crystal	symmetry	theory	bulk modulus [GPa]
rhombohedral AlWB$_2$O$_6$	R$\bar{3}$, #148	ML-r2SCAN+U	216
orthorhombic Al$_3$Zn$_5$Y$_2$	Ibam, #72	ML-r2SCAN	85
orthorhombic Rh$_2$BiZn$_6$TiSc$_6$	Cmmm, #65	ML-r2SCAN	95
rhombohedral TiTaN$_2$	R$\bar{3}$m, #166	ML-r2SCAN	325
rhombohedral ThScYBaO$_6$	R3, #146	ML-r2SCAN	143
tetragonal Ga$_3$ZnKP$_4$	I$\bar{4}$2d, #122	ML-r2SCAN	62
monoclinic Co$_9$Si$_5$Sn$_{10}$W$_9$	C2/m, #12	ML-r2SCAN	165
monoclinic dilead trioxide	P2$_1$/c, #14	ML-r2SCAN+rVV10	86
tetragonal AlVIr$_2$	P4/mmm, #123	ML-r2SCAN	264
Ni15Ti4O24	Cm	ML-r2SCAN+U	183
Cs2TlBi	Fm-3m	ML-r2SCAN+rVV10	14.9
trigonal cesium orthoborate	P3m1, #156	ML-r2SCAN	22.4
tetragonal Au$_2$Ir$_2$Ni$_2$Ba	I4mm, #107	ML-r2SCAN	108
trigonal Bi$_{20}$Cu$_{12}$Sr$_7$Ba	P$\bar{3}$c1, #165	ML-r2SCAN+rVV10	51.7
orthorhombic ZnRh$_3$Mg$_3$	Cmmm, #65	ML-r2SCAN	115
Ca6InSi4Tc5	Cmmm	ML-r2SCAN	66